A fitted model's guesses for real and hypothetical materials (not first-principles results).

ML-r²SCAN+rVV10 shifted to the HSE06 gap predicts that KLiHgS₂ [I4̄m2, No. 119] has a birefringence at 589 nm of 0.08.